Estimated by a model fitted to DFT

- SnO, +3 state of the In interstitial, tetragonal: ML-estimated r2SCAN activation energy for migration 0.77 eV
- YF3 in Pnma, mobile interstitial Hf with charge +2, orthorhombic: estimated r2SCAN diffusion barrier 1.82 eV
- Ga2O3 in C2/m, interstitial Re with charge +3, β-phase: surrogate r2SCAN migration barrier 1.27 eV
- 4H-SiC, S_Si–V_Si pair [0]: ML-predicted HSE06 rate-limiting migration barrier 5.53 eV